Estimates, from a fitted model

# ML-estimated electron affinity [eV]; ML-estimated band gap [eV]; ML-estimated heat of formation [eV per atom]
Ca0.83Sn1.17C2: 3.4 1.66 0.03
Ba₃Zr₃Ag₂S₁₀: 3.4 1.79 -1.8
SeCl₂: 4.4 2.72 -0.34
Ga₄In₂SnS₁₀: 4.0 2.79 -0.8
BeAgP: 3.8 0.95 -0.21
Ge₀.₈₅₅Si₀.₀₉₅Se: 3.9 1.34 -0.29
KBaF₃: -0.35 10.03 -3.7
Ca₃Tm₄O₉: 1.1 5.74 -3.7
BaLu₆Ag₂SnS₁₃: 3.5 2.08 -1.8
Ge0.896Sn0.0996Te: 4.2 0.62 -0.22
Ca0.64Sn1.36N2: 3.5 1.91 -0.42
CaH₅CBr₃N₂: 2.4 4.39 -0.79
RbK₂P: 1.1 1.12 -0.38
SrCu₂SnSe₄: 3.9 1.59 -0.8
BaFe2P2Se7: 4.1 1.48 -0.66
Y₁.₆Ga₀.₄Te₃: 4.1 0.88 -1.4
Dy2Se3: 4.2 1.82 -2.1
RbP: 1.5 1.31 -0.50
Sr0.3Ba0.7Te: 2.4 3.21 -2.0
Br₄S (P31c): 4.0 2.46 -0.13
CuMoSO₇: 5.9 2.63 -1.5
GeS0.05Se0.95: 4.1 1.21 -0.28
K₅SeBr₉: 3.0 2.53 -1.4